Learned estimates of DFT results for possibly hypothetical materials

Q: What does ML-DFT (r2SCAN) give for a (11-20) slab of rhombohedral Bi<sub>2</sub>HgTe<sub>4</sub> (R-3m, no. 166)?
A: The surface energy γ is 0.32 J/m2.

Q: What does ML-DFT (r2SCAN) give for a (201) slab of monoclinic Zr<sub>6</sub>Te<sub>4</sub>OS (Pm, no. 6)?
A: The surface energy γ is 0.92 J/m2.

Q: What does ML-DFT (r2SCAN) give for a (1-20) slab of triclinic Ca<sub>4</sub>LaBiTa<sub>2</sub>O<sub>12</sub> (P1, no. 1)?
A: The surface energy γ is 1.14 J/m2.

Task: estimate the ML-r2SCAN+rVV10 result for the (001) surface of MgSi2Se5 (Cmcm).
Answer: surface energy γ 0.13 J/m2